Rough figures, taken from calculations and perturbed at random.

As for the N_O-Al_Ti associate in anatase titania (remark: the host may rearrange around Al_Ti–N_O(0)), the binding energy Eb for neutral pair from neutral constituents (isolated defects minus complex) with approximate DFT-HSE06 comes out at 1.39 eV.
The table lists the approximate dielectric-dependent hybrid with spin–orbit coupling valence-band edge of β-Ga2O3 above that of β-Al0.25Ga1.75O3 for β-Ga2O3/β-Al0.25Ga1.75O3 on β-Al0.25Ga1.75O3(010) (remark: this method failed a lab check: barrier for holes) as about -0.01 eV.
In the approximate DFT-r2SCAN description of crystalline AlTc on a-Al2O3, with 7 O/nm² at the interface (remark: a learned potential made the glass), the unrelaxed W_sep is 2.7 J/m².
The predicted binding energy Eb for F_O⁻ + Zr_Si⁰ ⇌ (F_O–Zr_Si)⁻ (isolated defects minus complex) for the Zr_Si-F_O associate in alpha-quartz silicon dioxide (P3221), using approximate PBE0, is 0.8 eV.
We report the approximate DFT-HSE06 binding energy Eb for Fermi level at the conduction band minimum (isolated defects minus complex) for the P_Si-Ge_Si associate in diamond cubic silicon as 0.05 eV.
According to approximate DFT-HSE06, the binding energy Eb for Cl_O⁻ + Zn_Cu⁺ ⇌ (Cl_O–Zn_Cu)⁰ (isolated defects minus complex) for Cl on O's site next to Zn on Cu's site in Cu2O (Pn-3m) (remark: the host may rearrange around Cl_O(-1)) equals about 1.05 eV.
For the valence-band edge of Cu3TaS4 above that of La3TaO7 for cubic Cu3TaS4 (100) on orthorhombic La3TaO7 (100), the approximate r2SCAN+rVV10 with HSE06 band edges value is about -0.12 eV.
The short answer is that the approximate PBE0 acceptor ionization energy (0/-) for the Zn_Al-Mg_Al associate in 2H-aluminum nitride is about 0.90 eV.
